Q: What does ML-DFT-r2SCAN give for Sr7As2O14 (space group Cmc21)?
A: The universal anisotropy index (5G_V/G_R + K_V/K_R − 6) is 0.35.